| Compound | Symmetry | System | Theory | γ_surf [J/m^2] |
|---|---|---|---|---|
| Ba4Y6Hf5Os15 | R-3m | (01-15) surface | ML-r²SCAN | 1.1 |